Estimates from a network trained on simulations for known or invented materials

With ML-HSE06 with spin–orbit coupling, we obtain for an In0.625Ga0.375As0.3125Sb0.6875/InGaSb (In fraction 0.0625) heterostructure, pseudomorphic on GaSb(001) (remark: this method failed a lab check) a conduction band step from In0.625Ga0.375As0.3125Sb0.6875 to In0.0625Ga0.9375Sb of 0.40 eV.

Calculations on Tm on Bi's site in BaMg5Bi4 (P-3m1) (in the growth that favours it most) with ML-r²SCAN+rVV10 with HSE06 band edges (remark: further charges may be stable) yield a formation energy (EF = Eg/2) of 2.51 eV.

Calculations on Ir on diamond(111) with ML-r²SCAN with HSE06 band edges (remark: this method failed a lab check) yield an n-type barrier height of 4.51 eV.

Calculations on ZnZr2NbO3N3 (R3) with ML-DFT-r2SCAN yield a K0 of 197 GPa.

With ML-r²SCAN+rVV10 with HSE06 band edges, we obtain for P-3m1 MgCl2(0001) on Immm CsS(011) a valence band step from CsS to MgCl2 of -5.54 eV.

With ML-r²SCAN+rVV10, we obtain for La (111) on a Li2O (111) substrate (remark: this method failed a lab check) an ideal work of separation of 0.56 J m-2.

Calculations on Mg2ZnP2PtSe9 (Pnma) with ML-HSE06+D3 yield an E_f of -0.61 eV per atom.

Calculations on Cs2Be3S4 (Ibam) with ML-r²SCAN and r²SCAN+rVV10 yield a static relative permittivity of 7.4.

With ML-r²SCAN+rVV10, we obtain for melt-quenched amorphous tin indium oxide (Sn0.86In0.14O1.93) (remark: a learned potential made the glass) a modulus of elasticity in tension of 127 GPa.

With ML-DD-RSH-CAM with spin-orbit coupling, we obtain for AgCdInS3 (C2) an estimated band gap of 2.06 eV.

With ML-DFT-r2SCAN, we obtain for CsBeH3 (P63/mmc) a r2SCAN electronic dielectric constant of 3.06.

With ML-r²SCAN+rVV10, we obtain for Cd3MnTe4 (Pmm2) a hole mass of 0.73 mₑ.

With ML-DFT-PBEsol, we obtain for MnPd3 (Pm-3m) a bulk resistivity at room temperature of 11.6 μΩ·cm.

Calculations on melt-quenched amorphous As0.4Te0.22Se0.21Ga0.17 with ML-r²SCAN+rVV10 (remark: a learned potential made the glass) yield a gravimetric density of 4.98 g/cm^3.

Calculations on Ba2BiV3Te11 (P21/c) with ML-DFT-r2SCAN yield an average electron effective mass of 3.3 mₑ.

Calculations on Ti12Co2Sb6Pd (Immm) with ML-DFT-r2SCAN yield an estimated band gap of 0.00 eV.